However they are worded, all statements below give machine-learned estimates of the named method's results, not calculations or measurements. Some random noise has been added.

We report the ML-predicted DFT-HSE06 pairing energy (energy cost of separating the pair) for neutral defects for Ca on Ge's site next to Ni on Si's site in zinc-blende SiGe (F-43m, an ordered alloy) as about 1.8 eV.
Using ML-predicted DFT-HSE06, we find that the binding energy (positive if they attract) (between neutral defects) for a defect pair of Br at the O position and a native Ti interstitial in rutile (TiO₂) is -1.0 eV.
We report the ML-predicted DFT-r2SCAN work of separation for an overlayer of Pb(001) on Ti2N(111) with a sheet density of 1.0e15 Si atoms per cm² at the buried interface (remark: not checked against measurements) as 0.5 J/m².
Next is an overlayer of Ag(111) on VN(001) with a sheet density of 4.8e14 H atoms per cm² at the buried interface (remark: not checked against measurements), where ML-predicted DFT-r2SCAN puts the relaxed work of separation (impurity left on the energetically preferred surface) at 0.9 J/m².
For the relaxed work of separation (impurity left on the energetically preferred surface) of TaN-ended Ta2N(11-21) covered first with 9.8 atoms of P per square nanometre and then with Mo(110) (remark: this method has passed no lab check, and failed one on pairs that react), ML-predicted r2SCAN+rVV10 yields 2.96 J/m².
Note on Si containing the Ag_i defect attached to a vacancy whose nearest neighbours include one P: interstitial detachment energy (cost of moving the added interstitial far from the cluster, all species neutral) with ML-predicted DFT-HSE06 is 4.5 eV.
Turning to Bi(0001)/WO3(-101) with an amount of O equivalent to 0.50 ML between film and substrate (remark: this method failed a lab check: a work of adhesion's change between two substrates), the ML-predicted r2SCAN+rVV10 relaxed work of separation (impurity left on the energetically preferred surface) amounts to 0.2 J/m².
For an interstitial Ni atom in the interfacial region of Na (bcc)/Ge(111) (remark: an idealized interface), the segregation energy (minimum dopant energy over interface sites minus its energy within the semiconductor) expected from ML-predicted DFT-r2SCAN is -0.9 eV.
Density functional theory with ML-predicted r2SCAN+rVV10 puts the film-substrate work of separation (including relaxation, with the impurity remaining on the surface where it is more stable) for La2SiO5(-101) coated with Re(0001), with 2.8 C atoms per square nanometre at the boundary (remark: this method failed a lab check: a work of adhesion's change between two substrates) at 1.3 J/m².
System: As on S's site next to interstitial Au in 2H-MoS2 (P63/mmc); functional: ML-predicted DFT-HSE06; E_bind (neutral defects, positive = bound): 0.8 eV.
For a system consisting of the Mn interstitial sitting between the Ni2In3 film and the Si(001) surface (remark: an idealized interface), the ML-predicted DFT-r2SCAN interface segregation energy (referenced to the dopant inside the semiconductor, negative if the best interface site attracts it) is -2.0 eV.
Based on ML-predicted DFT-HSE06, the binding energy (positive if they attract) (between neutral defects) for V$_{\mathrm{O}}$–P$_{\mathrm{O}}$ in rutile titanium dioxide is estimated at 1.36 eV.
Within the ML-predicted DFT-HSE06 approximation, the pair binding energy for neutral defects (energy released on pairing) for Re on Ge's site next to Sb on Ge's site in diamond-cubic Ge (Fd-3m) takes the value about 1.2 eV.
As for S at an interstitial site neighboring Sr replacing Si in zinc-blende GeSi (F-43m, atomically ordered alloy), the E_b for neutral pair from neutral constituents (positive means attraction) with ML-predicted DFT-HSE06 comes out at about 1.6 eV.
When C on the Si sublattice at the junction of Sc5Si3 (Mn5Si3 type) and SiGe(001) (remark: an idealized interface) is treated with ML-predicted DFT-r2SCAN, the interfacial dopant segregation energy is -1.32 eV.
